CdInGaS4 [I-4]; ML-r²SCAN+rVV10; cohesive energy 3.54 eV/atom
Ni1 Pt2 Rh6 Si12 [#176]; ML-DFT-r2SCAN; cohesive energy 5.59 eV/atom
Bi1 Hf3 La2 Rh4 [#115]; ML-DFT-r2SCAN; cohesive energy 5.96 eV/atom
Ag4 Ca2 Pt5 [#71]; ML-DFT-r2SCAN; cohesive energy 4.43 eV/atom